Estimates for ideal, clean interfaces

Pm-3m VRh3(110)/R-3c LaAlO3(11-20) stack
functional: ML-predicted r2SCAN+rVV10
remark: this method failed a lab check: work of separation
work of separation: 2.2 J/m²

film of Tl(0001) on X1 oxyorthosilicate-structured La2SiO5(−101)
functional: ML-predicted r2SCAN+rVV10
remark: this method failed a lab check: a work of adhesion's change between two substrates
work of separation: 0.5 J/m²

I-4 Cu2ZnSnSe4(100)/Pnma LaAsTe(001) stack
functional: ML-predicted r2SCAN+rVV10
work of separation: 1 J/m²

film of Pd(001) on Sr-terminated orthorhombic perovskite-structured SrZrO3(010)
functional: ML-predicted r2SCAN+rVV10
remark: this method failed a lab check: a work of adhesion's change between two substrates
work of separation: 1.3 J/m²

Fm-3m HoS(100)/I-42m Ag2ZnSnS4(001) stack
functional: ML-predicted r2SCAN+rVV10
remark: this method failed a lab check: work of separation
work of separation: 1.3 J/m²

P63/mmc Tm(0001)/Fm-3m ThN(100) stack
functional: ML-predicted r2SCAN+rVV10
work of separation: 2.3 J/m²

P21/m ZrSe3(001)/R-3m NaLuS2(10-14) stack
functional: ML-predicted r2SCAN+rVV10
work of separation: 0.4 J/m²

Pnma Ni3B(001)/Pmn21 Cu2CdGeS4(010) stack
functional: ML-predicted r2SCAN+rVV10
remark: this method failed a lab check: work of separation
work of separation: 1.7 J/m²